Neural-network predictions (not simulated directly).

| Formula | Method | Remark | Result |
|---|---|---|---|
| TcLu on amorphous ZrO2 | ML-r²SCAN | a learned potential made the glass; this method failed a lab check | eWF 3.60 eV |
| Zr$_2$Si contact on AlGaN$_2$(000$\bar{1}$) | ML-r²SCAN | - | energy per unit interface area -0.60 J m-2 |